Surrogate-model predictions

Task: estimate the ML-estimated DFT-r2SCAN result for vacancy-mediated phosphorus diffusion on the titanium sublattice in C54 TiSi2.
Answer: migration barrier 3.88 eV

Q: What does estimated DFT-r2SCAN give for N migration by the interstitial mechanism in ZrO2 (P21/c) (monoclinic, charge -1)?
A: The migration barrier is 2.02 eV.

Task: estimate the ML-predicted DFT-HSE06 result for vanadium migration by the vacancy mechanism in Ge (Fd-3m) (diamond-cubic, on Ge's site, paired with a vacancy of Ge, charge -2).
Answer: migration barrier 1.02 eV

Q: What does estimated DFT-HSE06 give for migration of the rhenium interstitial in zinc-blende BN (charge state +1)?
A: The migration barrier is 2.5 eV.

Q: What does ML-DFT-r2SCAN give for migration of the nitrogen interstitial in zinc-blende GaP (charge state -1)?
A: The migration barrier is 1.42 eV.

Q: What does estimated DFT-r2SCAN give for migration of the bromine interstitial in bulk 2H-WS2 (charge state -1)?
A: The migration barrier is 0.97 eV.

Task: estimate the ML-predicted DFT-r2SCAN result for migration of the silicon interstitial in zinc-blende BAs (charge state +1).
Answer: migration barrier 1.6 eV

Q: What does surrogate DFT-r2SCAN give for Se migration by the interstitial mechanism in Ga2O3 (C2/m) (β-phase, charge 0)?
A: The migration barrier is 0.42 eV.